Surrogate-model predictions for possibly hypothetical materials (not first-principles results):

LuH2PO3 (Pna2_1, #33) by ML-hybrid DFT (HSE06) → predicted bandgap energy 7.00 eV
Hf3Ge2 on Ga2AsSb(110) by ML-r2SCAN with HSE06 band edges (remark: this method failed a lab check) → φBn 0.07 eV
InP/Al0.5625Ga0.4375As0.4375Sb0.5625 heterojunction, strained to In0.25Al0.75As (001) by ML-HSE06+SOC (remark: this method failed a lab check) → band offset VBM(first layer) − VBM(second layer) -0.74 eV
glassy 71.8HfO2·21.2Y2O3·7.1B2O3 by ML-r2SCAN+rVV10 (remark: a learned potential made the glass) → per-atom formation energy -3.69 eV atom⁻¹
LaGaO3/PbSn0.5Ti0.5O3 heterojunction, strained to SrSn0.25Ti0.75O3 (001) by an ML model of a dielectric-dependent hybrid+SOC (remark: this method failed a lab check) → band offset CBM(second layer) − CBM(first layer) -1.52 eV
SeSb3Te6 (P21/m) by ML-r2SCAN+rVV10 → heat of formation -0.07 eV atom⁻¹
Zr9ZnGa2Si3 (P2_1, #4) by ML-DFT (r2SCAN) → B0 124 GPa
Ba2ZnMoO6 (R-3m), at 300 K by ML-r2SCAN+U → lattice thermal conductivity κ_pure of isotopically pure material 2.18 W/(m·K)